At the ML-r2SCAN level, the Ta(Te) alloy at 700 K shows a free energy of grain boundary segregation of -0.9 eV. At the ML-r2SCAN with HSE06 band edges level, a bromine substitutional on tellurium (Br_Te) in CoGeTe (#61) (in the growth regime where the defect forms most readily) (remark: further charges may be stable) shows an energy of defect formation with the Fermi level at the gap centre of 1.1 eV. At the ML-r2SCAN level, the CO2 (1 0 1) surface (#141) shows an ionisation energy of 9.3 eV. At the ML-r2SCAN level, a dilute Ba solute in W (Pm-3n) shows an impurity solution energy relative to its pure element of 7.4 eV.